Estimates for ideal, clean interfaces

Formula & Method & Remark & Work of separation [J/m²] \\
\hline
tetragonal NbP(001)/cubic Mg2Sn(110) & ML-predicted r²SCAN+rVV10 & this method failed a lab check: work of separation & 2.53 \\
ZrSi2-type HfGe2(021)/orthorhombic Pd3S(001) & ML-predicted r²SCAN+rVV10 & - & 2.74 \\
L12 VIr3(100)/tetragonal ZrS(001) & ML-predicted r²SCAN+rVV10 & - & 2.69 \\
PbFCl-type BaHBr(001)/cubic PbTiO3(100) & ML-predicted r²SCAN+rVV10 & - & 0.39 \\
cubic MgPd(111)/orthorhombic Sr2Nb2O7(010) & ML-predicted r²SCAN+rVV10 & this method failed a lab check: work of separation & 1.2 \\
B2 TiTc(100)/cubic LaMg2(100) & ML-predicted r²SCAN+rVV10 & - & 3.37 \\
KTaO3(110)–TiN(001) interface & ML-predicted r²SCAN+rVV10 & this method failed a lab check: a work of adhesion's change between two substrates & 1.1 \\
Ca(001) on B-ended ScB2(0001) (aluminium diboride structure) & ML-predicted r²SCAN+rVV10 & this method has passed no lab check, and failed one on pairs that react & 3.58 \\
fcc Au(110)/tetragonal NbAs(001) & ML-predicted r²SCAN+rVV10 & - & 3.41 \\
bcc Nb(110)/monoclinic NbAs2(001) & ML-predicted r²SCAN+rVV10 & - & 3.99 \\
orthorhombic Cu3Sn(001)/fcc Pt(111) & ML-predicted r²SCAN+rVV10 & - & 3.28 \\
C15 ScNi2(111)/hexagonal BN(0001) & ML-predicted r²SCAN+rVV10 & this method failed a lab check: work of separation & 1.02 \\
tetragonal BaTe2(112)/zinc-blende BeTe(110) & ML-predicted r²SCAN+rVV10 & - & 0.46 \\
monoclinic TaSe3(10-1)/rhombohedral RbLuO2(0001) & ML-predicted r²SCAN+rVV10 & this method failed a lab check: work of separation & 0.42 \\
Pna21 CdP2(100) on Pcca BiGaO3(001) & ML-predicted r²SCAN+rVV10 & - & 0.92 \\
α-Pt2Si(101)/delafossite PtCoO2(01-12) & ML-predicted r²SCAN+rVV10 & - & 1.76 \\
hexagonal Ni3N(10-11)/cubic Ni3Ge(110) & ML-predicted r²SCAN+rVV10 & - & 4.28 \\
β-W(110)/orthorhombic Ru2Si(010) & ML-predicted r²SCAN+rVV10 & - & 5.5 \\
α-SnWO4(010)/orthorhombic BaTiO3(100) & ML-predicted r²SCAN+rVV10 & - & 0.43 \\
fluorite-type PrH2(110)/L12 VRh3(100) & ML-predicted r²SCAN+rVV10 & - & 2.97 \\
P-3m1 CaI2(0001) on P63/mmc CaIn2P2(0001) & ML-predicted r²SCAN+rVV10 & - & 0.28 \\
hexagonal WN(10-10)/fcc Cu(100) & ML-predicted r²SCAN+rVV10 & - & 2.01 \\
ZnO(11−20)–Rh(001) interface & ML-predicted r²SCAN+rVV10 & this method failed a lab check: a work of adhesion's change between two substrates & 1.84 \\
hexagonal Mg(0001)/cubic Rb2Te(111) & ML-predicted r²SCAN+rVV10 & this method failed a lab check: work of separation & 0.31 \\